Crystal  Symmetry  System  Method  Result
SrLi2ThAu6S7  P-3m1  temperature: 300 K  ML-r2SCAN+rVV10  frequency ω at which the normalized cumulative κ_L reaches 50% 26.9 cm-1
Sr2Li5CeNbN6  C2/c  -  ML-r2SCAN  specific heat capacity at constant volume c_V (T = 298 K) 0.555 J/g·K